Machine-learning estimates for possibly hypothetical materials.

ML-HSE run on NaV₃O₈ (sodium trivanadate) (P2₁/m), (101) facet, from the bulk band edges finished: electron affinity = 5.5 eV
ML-r2SCAN+U shifted to the HSE06 gap run on Ba₄MnPbO₈ (Cmmm) finished: ideal solar conversion efficiency of a 0.5 micron thick PV cell without phonon-assisted absorption = 5 %
ML-r²SCAN run on Ba₂Ca₆Pd (Fm-3m) finished: imaginary part of the interband dielectric function at 5 eV = 2.1
ML-r²SCAN run on Hf₂Ru₅Ge (Pbam) finished: smallest principal Drude plasma energy ħω_p = 2.7 eV
ML-HSE run on ordered Mg₀.₄Zn₀.₆Se (I-4m2) finished: predicted min. direct gap (incl. SOC) = 2.7 eV
ML-r2SCAN+rVV10 run on MnSe3 (P21/m), neutral Se vacancy, Se-rich finished: total magnetic moment change ΔM = 0.3 μ_B
ML-HSE run on Rb₄H₂BrCl (P2/m) finished: predicted band-gap energy (incl. SOC) = 4.4 eV
ML-r²SCAN run on TiNi₆Zn₅ (P2/m) finished: imaginary part of the interband dielectric function at 1.5 eV = 32
ML-r²SCAN run on Hf₇NbCo₂Ni₁₄ (P6₃/mmc) finished: μ0M = 0.05 T
ML-r²SCAN run on K₂SiB₄S₉ (C2) finished: Eg (r2SCAN, no SOC) = 2.9 eV
ML-r2SCAN+U shifted to the HSE06 gap run on ordered Ba₀.₅Ca₀.₅F₂ (I4₁/amd) finished: Abbe number = 95
ML-r²SCAN run on Sc₂Mn₂Ge₃ (Cmcm) finished: imaginary part of the interband dielectric function at 3 eV = 14